Estimates from a network trained on simulations for possibly hypothetical materials

ordered Ba4Hf0.5Ti1.5Sc2O11 (P-1, No. 2) by ML-r²SCAN => effective mass (holes) 2.95 mₑ
NaWCN·2H2O (P-1, No. 2) by ML-r²SCAN+rVV10 => effective mass (holes) 9.0 mₑ
Au1 Fr5 I4 (I4/m, No. 87) by ML-r²SCAN+rVV10 => effective mass (holes) 3.04 mₑ
Be1 S4 Zn3 (I-42m, No. 121) by ML-HSE06 with spin-orbit coupling where it matters, averaged at 300 K, over all directions => ⟨m_h*⟩ (HSE06) 0.79 mₑ
In1 Mg1 Se2 Te2 Y1 (P1, No. 1) by ML-r²SCAN+rVV10 => effective mass (holes) 0.63 mₑ
AcCrPo3 (Pnma) by ML-r²SCAN => effective mass (holes) 0.34 mₑ
Ge1 Sb2 Se4 (C2/m, No. 12) by ML-r²SCAN+rVV10 => effective mass (holes) 0.274 mₑ
Ca2 F6 Pd1 (P42/mnm, No. 136) by ML-r²SCAN => effective mass (holes) 21.6 mₑ
Cr1 F5 Mg1 Se1 (P-1, No. 2) by ML-r²SCAN+U => effective mass (holes) 2.40 mₑ
O6 Ru1 Sc2 V1 (P1, No. 1) by ML-r²SCAN+U => effective mass (holes) 7.1 mₑ
As1 Mg2 Nb1 O6 (R3, No. 146) by ML-r²SCAN => effective mass (holes) 2.38 mₑ
Gd1 O48 Sb1 Sn22 (Cmm2, No. 35) by ML-r²SCAN => effective mass (holes) 2.89 mₑ
Ba5SrTe5S3 (P-1) by ML-r²SCAN+rVV10 => effective mass (holes) 1.08 mₑ
Au2 Ba1 S4 Sn1 (C2221, No. 20) by ML-r²SCAN => effective mass (holes) 0.52 mₑ
Ir1 Li1 Pb1 Zr1 (F-43m, No. 216) by ML-r²SCAN => effective mass (holes) 0.67 mₑ
In4 N6 Sn1 Zn1 (P21, No. 4) by ML-r²SCAN+rVV10 => effective mass (holes) 1.39 mₑ
Ba1 Bi1 Li1 S3 (Pnma, No. 62) by ML-r²SCAN => effective mass (holes) 1.22 mₑ
CsH30C10N5 (P-3c1, No. 165) by ML-r²SCAN+rVV10 => effective mass (holes) 6.8 mₑ
Mn4 Ni1 O17 Tc1 V2 (P-3, No. 147) by ML-r²SCAN+U => effective mass (holes) 7.2 mₑ
F6 Sn1 Zr1 (Cmme, No. 67) by ML-r²SCAN+rVV10, averaged at 300 K => average hole effective mass 1.71 mₑ
C6H8ClNO2 (P-1) by ML-r²SCAN+rVV10 => effective mass (holes) 7.1 mₑ
Ca1 K2 O12 P4 (P4/nbm, No. 125) by ML-r²SCAN => effective mass (holes) 3.3 mₑ
CrPSeO3 (P-1) by ML-r²SCAN+rVV10 => effective mass (holes) 2.81 mₑ
C10H9ClN2O4 (Pc, No. 7) by ML-r²SCAN+rVV10 => effective mass (holes) 8.2 mₑ